ML-r2SCAN+rVV10 gives amorphous Te56Hf27Mg17 oxide (remark: a learned potential made the glass) an E of 65 GPa.
ML-DFT (r2SCAN) gives Ba2LaSn2Ge (P4/mbm) an estimated band gap of 0.00 eV.
ML-r2SCAN+rVV10 with HSE06 band edges gives the Cu(001)/Sc2O3(110) interface an n-type SBH of 2.23 eV.
ML-HSE06+SOC gives the In0.9375Ga0.0625As0.3125P0.6875–Al0.25Ga0.75As0.3125Sb0.6875 heterointerface grown on AlAs(001) (remark: this method failed a lab check) a conduction band step from In0.9375Ga0.0625As0.3125P0.6875 to Al0.25Ga0.75As0.3125Sb0.6875 of 0.57 eV.
ML-HSE06+SOC predicts that the Si0.8125Ge0.0625Sn0.125–AlAs heterointerface grown on Si(110) (remark: this method failed a lab check) has a valence band step from AlAs to Si0.8125Ge0.0625Sn0.125 of 0.69 eV.
ML-DFT (r2SCAN) predicts that non-crystalline La2O3–TiO2 (69.5 mol% La2O3, 30.5 mol% TiO2) (remark: a learned potential made the glass) has an εs of 25.6.
ML-DFT (r2SCAN) predicts that Cu1 P1 Se3 (P42/mnm) has a high-frequency relative permittivity of 8.6.
ML-r2SCANh predicts that Ba1 Ge2 Li4 Sn2 Sr1 Te8 (P21/m) has a high-frequency relative permittivity of 9.3.
ML-r2SCAN+rVV10 with HSE06 band edges predicts that the Fd-3m Ge(110)/P21/c La2SiO5(010) interface has a valence band step from La2SiO5 to Ge of 3.72 eV.
ML-r2SCAN and r2SCAN+rVV10 gives As5 Bi1 Ga6 S12 (P21/m) a high-frequency relative permittivity of 7.33.
ML-r2SCAN+rVV10 with HSE06 band edges gives Pm-3m VRh3(110)/R-3m AgScO2(01-12) (remark: this method failed a lab check) an n-type SBH of 1.16 eV.
ML-r2SCAN+rVV10 predicts that Pm-3m NbRh3(100)/R-3m RbErS2(10-14) (remark: this method failed a lab check) has an ideal work of separation (W_sep) of 1.66 J/m^2.